At the ML-r2SCAN+rVV10 level, rhombohedral magnesium germanium nitride (R-3m) shows a mean lattice thermal conductivity with one isotope of each element at 300 K by the Boltzmann equation in r2SCAN of 25 W/(m K).
At the ML-r2SCAN+rVV10 with HSE06 band edges level, Ag(100)/ML PbI2 (remark: this method failed a lab check) shows an electron barrier of -0.2 eV.
According to ML-r2SCAN, KNa2Pb3Mg3In3S12 (P2/m) has an estimated band gap of 1.3 eV.
According to ML-r2SCAN, Ca2ZrO4 (I4/mmm) (remark: without LO-TO splitting) has a top optical phonon of 661 cm-1.